Rough figures, taken from calculations and perturbed at random.

The segregation energy from bulk Si that approximate HSE06 hybrid DFT assigns to Mg substituting for Ge or Si at the Si₀.₅Ge₀.₅/Si(110) heterointerface (areal density 1.19 × 10¹⁴ cm⁻²) (remark: another sort of site lies lower; the alloy is an ordered stand-in) is about -0.52 eV.
Question: For the C–vacancy complex (CN–VN) in cubic BN (F4̄3m, no. 216) (remark: C_N–v_N can rearrange into a lower defect; v_N can rearrange into a lower defect), what is the E_bind (neutral defects, energy cost of separating the pair) in approximate HSE06 hybrid DFT? Answer: about 4.5 eV.
The (0/-) thermodynamic transition level below the conduction band edge that approximate HSE06 hybrid DFT assigns to the C–Ge complex (CO–GeAl) in α-Al₂O₃ is 3.9 eV.
Approximate r2SCAN meta-GGA predicts the E(Ge site, 1st atomic layer of Ge) − E(main interface site) for Ga in place of Ge or Si at the interface of Ge on Si(001) (1.69×10¹⁴ per cm²) to be about 0.11 eV.
